A fitted model's guesses for real and hypothetical materials (not simulated directly)

ML-DFT (r2SCAN) gives Sc2Mn3Si5 (Ibam) a plasma frequency of 1.81 eV.

ML-DFT (PBEsol) gives Ta2V3Al (P4/mmm) a heat of formation of -0.07 eV per atom.

ML-r2SCAN with HSE06 band edges predicts that a TaRu contact to AlGaSb2(001) (remark: this method failed a lab check) has an n-type Schottky barrier height of 0.50 eV.

ML-DFT (r2SCAN) predicts that Sc2Pd3Ag3 (Pmmm) has a plasma frequency of 4.09 eV.

ML-HSE06 with spin–orbit coupling gives the interface of In0.25Ga0.75As0.3125Sb0.6875 with Al0.25Ga0.75As0.0625Sb0.9375, coherently strained to (001)-oriented AlSb (remark: this method failed a lab check) a valence band offset of the first layer with respect to the second layer of 0.05 eV.

ML-RPBE gives Y2Cu2Ge3 (010) (Cmcm) a DFT (RPBE) adsorption energy for O* of -1.01 eV.

ML-r2SCAN+rVV10 predicts that La4Y2Co2PtSe4O8 (P21/c) has a heat of formation of -2.75 eV per atom.

ML-r2SCAN+rVV10 predicts that bilayer CoTe (remark: this method failed a lab check) has a work of adhesion (W_ad) of 0.368 J m⁻².

ML-HSE06 with spin–orbit coupling predicts that the interface of CdTe with HgxZn1−xTe (x = 0.6875), coherently strained to (001)-oriented In0.625Al0.375As (remark: this method failed a lab check) has a conduction band offset of the second layer with respect to the first layer of -0.54 eV.

ML-DFT (r2SCAN) predicts that YP3O9 (Cc) has an estimated E_g of 6.50 eV.

ML-DFT (r2SCAN) gives strontium nickel tungstate (Sr2NiWO6) (C2/m) a heat of formation of -2.64 eV per atom.

ML-DFT (r2SCAN) predicts that ZrInAgPPt (Pnma) has a shear modulus μ of 43.1 GPa.

ML-DFT (r2SCAN) predicts that amorphous In0.06Ge0.36Te0.23Se0.35 (remark: a learned potential made the glass) has a dielectric constant κ (static) of 19.9.

ML-DFT (r2SCAN) gives Ag4Sn3Se8 (C2/m) a shear modulus μ of 17.3 GPa.

ML-DFT (r2SCAN) gives the (101) surface of NbV4Ni4P4 (I4/m) an E_vac − E_F of 4.31 eV.

ML-DD-RSH-CAM gives V_O in Ca2ZrTiC2O10 (P-1) (remark: further charges may be stable) a transition level ε(0/+) measured from the VBM of 5.49 eV.

ML-HSE06 with spin–orbit coupling gives the interface of Zn0.25Cd0.75S0.5Se0.5 with Ge1−xSnx (x = 0.03125), coherently strained to (001)-oriented GaAs (remark: this method failed a lab check) a conduction band offset of the second layer with respect to the first layer of 0.35 eV.

ML-HSE06 with spin–orbit coupling gives the interface of InxGa1−xAs (x = 0.4375) with In0.875Al0.125As0.3125P0.6875, coherently strained to (001)-oriented InP (remark: this method failed a lab check) a valence band offset of the first layer with respect to the second layer of 0.35 eV.

ML-r2SCAN+rVV10 with HSE06 band edges gives S_Cl in scandium oxychloride (ScOCl) (Pmmn) (in the growth that favours it most) (remark: further charges may be stable) a formation energy for E_F in the middle of the band gap of 1.33 eV.

ML-DFT (r2SCAN) predicts that V and Pd on each other's sites in VPd2 (Immm) (charge: 0) has a swap energy ΔE_swap for two nearby atoms of 0.91 eV.

ML-r2SCAN+U and HSE06 predicts that SrMgCo2O4 (Pbam) has an ε_∞ of 4.01.

ML-r2SCAN with HSE06 band edges gives a Ti3Au contact to AlGaSb2(001) (remark: this method failed a lab check) an n-type Schottky barrier height of 0.47 eV.

ML-r2SCAN+rVV10 gives Cu2ZnSiTe4 (102) (I-42m) an IP of 4.99 eV.

ML-r2SCAN+rVV10 predicts that LaAlO3(110) (Pm-3m) grown on CsAu(110) (Pm-3m) (remark: this method failed a lab check) has an ideal work of separation (W_sep) of 0.76 J m⁻².

ML-hybrid DFT (HSE06) predicts that ScGaTe2Se (P21/c) has an estimated E_g of 1.38 eV.

ML-DFT (PBEsol) predicts that Co5Pd3 (P4/mmm) has a room-temperature resistivity of 3.27 μΩ·cm.

ML-DFT (r2SCAN) predicts that the a-SiO2/cerium oxide/a-HfO2 heterostructure with an interlayer cation sheet density of 10.9×10¹⁴ cm⁻² (remark: a learned potential made the glass; this method failed a lab check; the HfO2 is largely crystalline) has a shift in threshold voltage of -0.486 V.

ML-DFT (r2SCAN) predicts that OsNbO4 (P21) has a plasma frequency of 0.59 eV.

ML-r2SCAN+rVV10 gives Al2TeSe5 (100) (Cmcm) an IP of 5.58 eV.

ML-HSE06 with spin–orbit coupling predicts that the interface of InAs1−xPx (x = 0.9375) with InxAl1−xAs (x = 0.1875), coherently strained to (001)-oriented In0.375Ga0.625As (remark: this method failed a lab check) has a conduction band offset of the second layer with respect to the first layer of 0.51 eV.

ML-r2SCAN+rVV10 gives the (110) surface of Li4CuAgSb2 (I-42d) an IP of 3.54 eV.

ML-HSE06 with spin–orbit coupling gives the interface of In0.6875Ga0.3125As0.4375P0.5625 with InxAl1−xAs (x = 0.5625), coherently strained to (001)-oriented InP (remark: this method failed a lab check) a valence band offset of the first layer with respect to the second layer of 0.03 eV.